amorphous C93H7 at 2.189 g/cm³ was studied in ML-r²SCAN+rVV10 (remark: a learned potential made the glass), where its E equals 257 GPa.
Within ML-r2SCAN, the (11$\bar{2}$0) surface plane of Pa$_7$Li$_3$Se$_{19}$ (space group P6$_3$/m) is found to have a surface energy γ of 0.44 J/m2.
A neutral Fe vacancy in Fe3Pt (space group P-6m2) (Fe-rich) was studied in ML-r2SCAN, where its ΔE$_f$ equals 1.08 eV.
a-SiO$_2$–ZrO$_2$–Al$_2$O$_3$–La$_2$O$_3$ (69.9 mol% SiO$_2$, 20.8 mol% ZrO$_2$, 5.5 mol% Al$_2$O$_3$, 3.8 mol% La$_2$O$_3$) was studied in ML-r²SCAN+rVV10 (remark: a learned potential made the glass), where its energy of formation equals -3.16 eV per atom.
Within ML-r²SCAN+D3, a-Ge$_{27}$Te$_{14}$Se$_{59}$ (at.%) (remark: a learned potential made the glass) is found to have an estimated electronic band gap ignoring tail states of 1.53 eV.
Within ML-r2SCAN, ScAuMgO$_3$ (space group P3m1) is found to have a low-frequency dielectric constant of 13.0.
Pu3Nb3O16 (space group Cmcm) was studied in ML-r²SCAN+U (remark: without LO-TO splitting), where its top zone-centre optical mode equals 971 cm^-1.
Sb on Te's site in InGa2Te3 (space group C2/m) was studied in ML-r²SCAN+rVV10 with HSE06 band edges (remark: further charges may be stable), where its (1-/0) thermodynamic transition level above the valence band edge equals 0.13 eV.
Within ML-r²SCAN with HSE06's shift, a-Lu$_2$O$_3$–La$_2$O$_3$–SiO$_2$ (76.4 mol% Lu$_2$O$_3$, 12.3 mol% La$_2$O$_3$, 11.3 mol% SiO$_2$) (remark: a learned potential made the glass; this method failed a lab check) is found to have an estimated Tauc-plot optical bandgap of 5.18 eV.
Within ML-HSE06, ZnSrTe$_6$ (space group C2) is found to have an estimated bandgap energy of 0.85 eV.
Within ML-r2SCAN, RhCuS$_2$ (space group P$\bar{3}$m1) (for T = 300 K) is found to have an isotopically pure κ$_{ph}$ of 11.9 W/m·K.
Within ML-r2SCAN, In$_2$Pd$_4$YAg (space group Cmc2$_1$) is found to have a shear modulus μ of 29.6 GPa.
Within an ML model of the study of adsorption in HSE06+D4 (starting from r²SCAN's structures), the (112) surface plane of Cu$_3$Cr$_5$Mg$_2$Te$_{10}$ (space group Immm) is found to have an E$_{ads}$(N) from HSE06+D4 of 0.95 eV.
Within ML-r²SCAN on a learned potential's paths, La$_\text{i}$ migration in Ir$_2$La$_3$ (space group R$\bar{3}$) (path: the easiest) is found to have an E$_{mig}$ of 0.53 eV.
PtAgTiLi$_2$NaF$_{12}$ (space group P321) was studied in ML-r2SCAN, where its optical permittivity ε$_{opt}$ equals 2.50.
Y<sub>2</sub>MnZn<sub>5</sub>GaPd<sub>5</sub> (space group Pmmm) was studied in ML-r2SCAN, where its heat of formation equals -0.61 eV per atom.
The (001) surface of LaCu2Sn2 (space group P4/nmm) was studied in ML-PBEsol, where its surface energy γ equals 1.23 J/m2.
Within ML-r²SCAN+rVV10, a-Al$_2$O$_3$–SiO$_2$–HfO$_2$–ZrO$_2$ (24.2 mol% Al$_2$O$_3$, 36 mol% SiO$_2$, 28.6 mol% HfO$_2$, 11.2 mol% ZrO$_2$) (remark: a learned potential made the glass) is found to have an E of 116 GPa.
LaInO$_3$(100) [Pnma] on top of Si$_3$Ge(112) [P$\bar{4}$m2] [diamond structure (110)] was studied in ML-r²SCAN+rVV10 with HSE06 band edges, where its ΔE$_v$ (LaInO$_3$ relative to Si$_3$Ge) equals -3.21 eV.
PaFrTe$_3$ (space group Pm$\bar{3}$m) was studied in ML-r²SCAN+rVV10, where its shear modulus μ equals 22.9 GPa.
Within an ML model of a learned potential, a-Si$_{14}$As$_{27}$Sb$_{14}$S$_{45}$ (at.%) is found to have a mass per unit volume of 3.18 g cm⁻³.
Rh$_8$Ir$_2$MoV$_3$ (space group Pm) was studied in ML-r2SCAN, where its plasma frequency equals 3.86 eV.
B$_{13}$H$_{16}$S$_5$ (space group P2$_1$) was studied in ML-r²SCAN+rVV10, where its hole effective mass m$_h$* equals 10.4 m0.
W(110) on a GeO$_2$(100) (rutile structure) substrate was studied in ML-r²SCAN+rVV10 (remark: this method failed a lab check), where its reversible work per unit area to separate the interface into two free surfaces equals 2.90 J/m2.